Surrogate-model predictions

ZrO2 (P21/c), Sn(i)^+2, monoclinic
functional: estimated r2SCAN
diffusion barrier: 2.42 eV

SiGe, interstitial C, q = +2, ordered zinc-blende
functional: ML-estimated HSE06
rate-limiting migration barrier: 0.89 eV

bulk hexagonal BN, O replacing a N atom beside Mo replacing a B atom
functional: estimated HSE06
binding energy in the neutral charge state: 3.24 eV

ceria (CeO2), nearest-neighbor pair of a fluorine atom at an interstitial site and zinc at a cerium site
functional: estimated HSE06
binding energy (positive if they attract) (between neutral defects): 1.3 eV

alpha-Al2O3 (R-3c), W on Al's site next to interstitial Co
functional: ML-HSE06
remark: shallow levels aren't counted
+3/+2 charge-state transition energy above the VBM: 2.8 eV

germanium, Ni(i) carrying total charge +1
functional: estimated r2SCAN
hopping barrier for long-range diffusion: 0.14 eV

bixbyite Sc2O3, single Al atom replacing Sc immediately neighbouring Na substituting for Sc
functional: surrogate HSE06
binding energy (positive if they attract) (Al_Sc(+1) + Na_Sc(0) → Al_Sc–Na_Sc(+1)): 0.89 eV

rutile GeO2 (P42/mnm), complex of substitutional As on the Ge sublattice and a Mg_Ge substitution
functional: ML-estimated HSE06
remark: shallow levels aren't counted
transition level above valence band (+1/0): 0.47 eV

wurtzite GaN, nearest-neighbor pair of an extra, interstitial F atom and an extra, interstitial Cu atom
functional: ML-predicted HSE06
reaction energy gain for Cu_i(+1) + F_i(0) → Cu_i–F_i(+1): 1.19 eV

gallium arsenide (GaAs), vanadium in an interstitial position complexed with a selenium-for-arsenic substitution
functional: ML-HSE06
association energy for E$_F$ at the VBM (isolated defects minus complex): -0.67 eV

β-Ga2O3, Na substituting for Ga paired with Ta occupying one Ga site at nearest-neighbour distance
functional: ML-HSE06
pair binding energy at total charge +2: 0.57 eV

wurtzite ZnO, nearest-neighbour configuration of interstitial Li and the O vacancy
functional: ML-estimated HSE06
binding energy (positive if they attract) (v_O(0) + Li_i(+1) → v_O–Li_i(+1)): 0.1 eV

2H-MoS2, complex of Ta substituting for Mo and a Be_i interstitial
functional: ML-HSE06
remark: shallow levels aren't counted
thermodynamic +1/0 level above the valence band: 1.39 eV

YF3 (Pnma), interstitial S atom with charge -2, orthorhombic
functional: ML-predicted HSE06
kinetic barrier to long-range diffusion: 1.06 eV

monoclinic HfO2, Y on the Hf site paired with a Cr interstitial
functional: surrogate HSE06
remark: shallow levels aren't counted
transition level above valence band (-1/-2): 5.09 eV

3C-SiC, B on the Si sublattice as a nearest neighbour of substitutional F on the C site
functional: ML-predicted HSE06
remark: shallow levels aren't counted
thermodynamic +2/+1 level above the valence band: 1.65 eV